Surrogate-model predictions (not calculations).

We ran ML-r²SCAN+rVV10 with HSE06 band edges on Cl on S's site in MoS2 [R3m] (remark: further charges may be stable) and found that its E(0/+) - E_VBM is 1.02 eV. When a Ce atom occupying a Ge lattice site in germanium disulfide [I4_1/acd, tetragonal] is calculated with ML-DD-RSH-CAM (remark: further charges may be stable), the E(0/+) - E_VBM is 0.57 eV.